Estimates for ideal, clean interfaces

Compound & Method & Remark & Work of separation [J/m²] \\
\hline
I4/mmm Ba2SnO4(001) on P21/c As2Se3(010) & ML-r2SCAN+rVV10 & - & 0.44 \\
hexagonal cobalt(0001)/AuSn(0001) stack & ML-r2SCAN+rVV10 & - & 2.52 \\
Cu3Au(111) on LaAlO3(10−10) (rhombohedral perovskite structure) & ML-r2SCAN+rVV10 & this method failed a lab check: a work of adhesion's change between two substrates & 0.88 \\
P212121 BaSiO3(001) on P-3m1 SrMg2N2(10-11) & ML-r2SCAN+rVV10 & - & 0.67 \\
HgCdO$_{2}$(11$\bar{1}$)/monoclinic gallium oxide (100) stack & ML-r2SCAN+rVV10 & - & 0.75 \\
MnP-structured nickel monosilicide (011)–nickel(111) interface & ML-r2SCAN+rVV10 & this method has passed no lab check, and failed one on pairs that react & 3.9 \\
R-3 MgTiO3(01-12) on Pnma Ca2SiO4(010) & ML-r2SCAN+rVV10 & - & 1.35 \\
R-3m Sb2Te2Se(0001) on Fm-3m HfO2(111) & ML-r2SCAN+rVV10 & - & 0.28 \\